Properties predicted by machine learning for real and hypothetical materials (not simulated directly)

1. TaSbO₄ (No. 52), migration of the Sb vacancy, ion charge: 3, path: the easiest: ML-r²SCAN on a learned potential's paths migration barrier 1.81 eV
2. LaNGa (No. 189), migration of the La vacancy, path: the easiest: ML-r²SCAN on a learned potential's paths migration barrier 2.06 eV